Within ML-r²SCAN with HSE06 band edges, a bromine-on-oxygen substitution in monoclinic BaMoO₃(SeO₃) (P2₁/c, No. 14) (remark: further charges may be stable) is found to have an ε(+1/0) − Ev of 2.94 eV.